Values estimated by a neural network:

- (010) GaGeSiP surface in Cc: ML-r2SCAN+rVV10 ionization energy 5.24 eV
- MgSiWO6 in P-31c, (0001) surface: ML-DFT (r2SCAN) ionization energy 7.18 eV
- (110) ZnBeTe2 surface in Pna2_1: ML-r2SCAN+rVV10 ionization energy 5.52 eV
- Rb2TcI4Br2 in I4/mmm, (101) surface: ML-r2SCAN+rVV10 ionization energy 6.03 eV
- (0001) ordered Al2Se1.5Te1.5 surface in P-62c: ML-r2SCAN+rVV10 ionization energy 5.35 eV
- Rb4SrCa3H12 in P-1, (101) surface: ML-DFT (r2SCAN) ionization energy 4.11 eV
- (311) Ca5Zn2O7 surface in C2/m: ML-DFT (r2SCAN) ionization energy 4.23 eV
- (110) Pb(OH)Cl surface in C2/m: ML-r2SCAN+rVV10 ionization energy 6.38 eV
- (010) K2CaSiO4 surface in Pca2_1: ML-DFT (r2SCAN) ionization energy 3.74 eV
- (110) BaCuBr3 surface in P2_1/c: ML-r2SCAN+rVV10 ionization energy 5.25 eV
- (001) Li3TlSb4P8Se24 surface in P-1: ML-r2SCAN+rVV10 ionization energy 5.88 eV
- (010) ordered Mg0.2Zn0.8O surface in Cmc2_1: ML-DFT (r2SCAN) ionization energy 6.08 eV
- (041) Mn2SnO4 surface in Pbam: ML-r2SCAN+U ionization energy 4.91 eV
- (001) Sr2TcO4 surface in P4/n: ML-DFT (r2SCAN) ionization energy 2.85 eV
- (11-1) YCrNbO7 surface in P2/c: ML-r2SCAN+rVV10 ionization energy 7.83 eV
- CaGeO3 in C2/c, (110) surface: ML-DFT (r2SCAN) ionization energy 6.73 eV
- (12-30) B3S3F3 surface in P6_3/m: ML-DFT (r2SCAN) ionization energy 7.34 eV
- (010) BiAuO3 surface in P2_1/c: ML-DFT (r2SCAN) ionization energy 5.72 eV
- (10-14) YIn(BO3)2 surface in R-3: ML-DFT (r2SCAN) ionization energy 6.60 eV
- (20-1) KY3Ge2P4O18 surface in Cm: ML-DFT (r2SCAN) ionization energy 6.46 eV
- (10-1) SrY(O2)2 surface in C2: ML-DFT (r2SCAN) ionization energy 4.99 eV
- (010) Rb3SbSeS3 surface in Cmc2_1: ML-DFT (r2SCAN) ionization energy 4.29 eV
- (100) PbBiZrNO7 surface in P4_1: ML-DFT (r2SCAN) ionization energy 6.45 eV
- (102) ordered Ba0.5Sr0.5SiP2 surface in P2_1: ML-DFT (r2SCAN) ionization energy 3.92 eV